compound & functional & remark & work of separation [J/m²] \\
\hline
WTe₂(001)/BP(111)B interface, coincidence cell 2 & ML-r2SCAN+rVV10 & this method failed a lab check & 0.41 \\
MgAl₂O₄(110)/WC(101̄0) interface & ML-r2SCAN+rVV10 & this method failed a lab check & 1.44 \\